# Surrogate-model predictions for possibly hypothetical materials (not first-principles results)

With ML-r²SCAN+rVV10, we obtain for a Li(110) coating on BeAl2O4(100) (olivine type) (remark: this method failed a lab check) a separation work of 1.89 J m-2.